These notes report only estimates from a machine-learned model of what the named methods would give, not calculations or measurements. Some random noise has been added.

For a system consisting of an extra B atom between lattice sites trapped by a monovacancy with three Sn substituted in its first shell in Si, the surrogate HSE06 trap binding energy (last interstitial only, all species neutral, positive if trapped) is 5.4 eV.
Going by surrogate HSE06, the neutral complex binding energy for N substituting for O and Nb occupying one Zr site side by side in zircon, ZrSiO4 should be about 4.31 eV.
Modelling the TiN(001)/YF3(010) (β-YF3 structure) stack with 12.7 atoms/nm² of O between the layers (remark: this method failed a lab check: a work of adhesion's change between two substrates) with surrogate r2SCAN+rVV10, one finds that the relaxed separation energy per unit area is 0.3 J/m2.
For the Na_i defect immediately neighbouring the Co_Ce substitutional defect in CeO2 (Fm-3m), the neutral-state binding energy at the surrogate HSE06 level of theory is 2.4 eV.
Within surrogate HSE06, the pair binding energy (energy of the isolated neutral defects minus that of the neutral pair) for one Zr atom in place of a host Mg atom next to vanadium substituting for Mg in MgO comes to 2.4 eV.
Within the surrogate HSE06 approximation, the pairwise binding energy for a pair of adjacent defects in CdTe (F-43m) comprising substitutional Pd on the Cd site and B at an interstitial site (remark: all defects neutral) takes the value about 2.8 eV.
Here the best-site segregation energy (interface minus semiconductor interior) for the Zn interstitial at the interface between La (fcc) and SiGe(110) (remark: an idealized interface) is given by surrogate r2SCAN as about -1.94 eV.
Surrogate r2SCAN | an overlayer of Bi(0001) on OsB2(110) (ruthenium diboride structure) with 5.2 F atoms per square nanometre at the buried interface (remark: not checked against measurements) | relaxed adhesion energy (work per area to split the interface, minimized over which surface keeps the impurity) | about 0.44 J/m2
Surrogate r2SCAN+rVV10 interfacial work of separation for the Cd(0001)/rock salt-type CaO(110) stack with C at 2/3 monolayer coverage between the layers (remark: this method failed a lab check: a work of adhesion's change between two substrates): 0.6 J/m².
For a system consisting of a single Zn atom replacing Si in the first coordination shell of the La-on-Ge substitution in SiGe, the surrogate HSE06 pair binding energy (neutral charge states, negative if unbound) is 1.6 eV.
We report the surrogate HSE06 defect-defect binding energy for W at an interstitial site in the first coordination shell of Nb occupying one Ga site in GaAs (remark: all defects neutral) as 1.8 eV.
The surrogate HSE06 data give the neutral-interstitial binding energy for the Ru interstitial bound to a cluster of two Si substituted next to a vacancy in germanium as about 4.7 eV.
The predicted defect-pair binding energy for an interstitial Ag atom paired with interstitial B at nearest-neighbour distance in SiGe, ordered as zinc blende (the real alloy is random) (remark: all defects neutral), using surrogate HSE06, is 1.1 eV.
If surrogate r2SCAN is used for rhenium diboride-type ReB2(10-10) coated with Al(001), with B impurities at 1.2e15 cm⁻² at the boundary (remark: not checked against measurements), the resulting interfacial work of separation (both surfaces relaxed, impurity retained by the one that binds it more strongly) is 2.52 J/m2.
Method: surrogate HSE06; property: defect binding energy (pair and separate parts all uncharged, positive means bound); structure: the 1NN complex of the Fe_i defect with the Zr-on-Ge substitution in SiGe; value: 1.8 eV.
[surrogate r2SCAN] The segregation energy per dopant atom for an interface between MoN and Si(110) containing As on a host lattice site (remark: an idealized interface) is -0.4 eV.
